Machine-learning estimates, not calculations

When P4/nmm ZrSiS(001) on R-3 ZnTiO3(10-14) is calculated with ML-predicted r2SCAN+rVV10 (remark: this method failed a lab check: work of separation), the interfacial work of separation is 0.34 J/m2.

When KF (100) [Fm-3m] covered by Hf2N2S (0001) [P-3m1] is calculated with ML-predicted r2SCAN+rVV10, the interfacial work of separation is 0.51 J/m2.

We ran ML-predicted r2SCAN+rVV10 on BaZnF4 (010) [Cmc2_1] covered by YN (100) [Fm-3m] and found that its interfacial work of separation is 0.62 J/m2.

When Gd3NbO7 (100) [Cmcm] covered by SrMnO3 (110) [Pm-3m] is calculated with ML-predicted r2SCAN+rVV10, the interfacial work of separation is 1.94 J/m2.

We ran ML-predicted r2SCAN+rVV10 on CuSbS2 (001) [Pnma] covered by Rh (110) [Fm-3m] (remark: this method failed a lab check: work of separation) and found that its interfacial work of separation is 2.64 J/m2.

We ran ML-predicted r2SCAN+rVV10 on LaMg3 (100) [Fm-3m] covered by AcH2 (111) [Fm-3m] and found that its interfacial work of separation is 1.16 J/m2.

We ran ML-predicted r2SCAN+rVV10 on Pnma Sr2Ge(100) on Fd-3m ZnAl2S4(100) and found that its interfacial work of separation is 1.35 J/m2.

When Rh (001) deposited on rhenium trioxide-type ReO3 (110) is calculated with ML-predicted r2SCAN+rVV10 (remark: this method has passed no lab check, and failed one on pairs that react), the interfacial work of separation is 1.38 J/m2.

When DyCl3 (001) [Cmcm] covered by La2TiO5 (100) [Pnma] is calculated with ML-predicted r2SCAN+rVV10, the interfacial work of separation is 0.81 J/m2.

When PdCoO2 (01-12) [R-3m] covered by RuO2 (100) [P4_2/mnm] is calculated with ML-predicted r2SCAN+rVV10, the interfacial work of separation is 1.24 J/m2.

When Bi2MgO6 (100) [P4_2/mnm] covered by Rh (111) [Fm-3m] is calculated with ML-predicted r2SCAN+rVV10 (remark: this method failed a lab check: work of separation), the interfacial work of separation is 3.2 J/m2.

When P6/mmm SrAg5(0001) on Fd-3m MgAl2O4(111) is calculated with ML-predicted r2SCAN+rVV10 (remark: this method failed a lab check: work of separation), the interfacial work of separation is 2.29 J/m2.

We ran ML-predicted r2SCAN+rVV10 on Pb (111) deposited on rock salt-type LiCl (110) (remark: this method failed a lab check: a work of adhesion's change between two substrates) and found that its interfacial work of separation is 0.27 J/m2.

We ran ML-predicted r2SCAN+rVV10 on LaRh (001) [Cmcm] covered by Ta3AlC2 (0001) [P6_3/mmc] and found that its interfacial work of separation is 3.26 J/m2.

We ran ML-predicted r2SCAN+rVV10 on ScAlN2 (010) [Pmc2_1] [wurtzite (10-10)] covered by CdCl2 (0001) [R-3m] and found that its interfacial work of separation is 0.61 J/m2.

When V6C5 (0001) [P3_112] covered by Bi (0001) [R-3m] is calculated with ML-predicted r2SCAN+rVV10, the interfacial work of separation is 1.14 J/m2.

When Ccce AuSn4(110) on Pmn21 AgCd2GaS4(100) is calculated with ML-predicted r2SCAN+rVV10 (remark: this method failed a lab check: work of separation), the interfacial work of separation is 0.79 J/m2.

When Ca3BiN (100) [Pm-3m] covered by VNi3 (001) [I4/mmm] is calculated with ML-predicted r2SCAN+rVV10 (remark: this method failed a lab check: work of separation), the interfacial work of separation is 2.12 J/m2.

We ran ML-predicted r2SCAN+rVV10 on LaSeF (10-10) [P6_3/mmc] covered by NbPd3 (001) [I4/mmm] (remark: this method failed a lab check: work of separation) and found that its interfacial work of separation is 0.91 J/m2.

When P-6m2 MoC(10-10) on P-3m1 Sc2C(0001) is calculated with ML-predicted r2SCAN+rVV10, the interfacial work of separation is 4.91 J/m2.

We ran ML-predicted r2SCAN+rVV10 on F-43m TiNiSn(110) on P4/nmm LaOF(001) and found that its interfacial work of separation is 1.48 J/m2.

When ZnO (0001)A [P6_3mc] covered by PtSe2 (0001) [P-3m1] is calculated with ML-predicted r2SCAN+rVV10 (remark: this method failed a lab check: work of separation), the interfacial work of separation is 0.67 J/m2.

We ran ML-predicted r2SCAN+rVV10 on ScTaO4 (010) [P2/c] covered by AlGaN2 (010) [Pmc2_1] [wurtzite (10-10)] and found that its interfacial work of separation is 1.84 J/m2.

When Nb2O5 (100) [C2/c] covered by ZrIr3 (111) [Pm-3m] is calculated with ML-predicted r2SCAN+rVV10 (remark: this method failed a lab check: work of separation), the interfacial work of separation is 1.99 J/m2.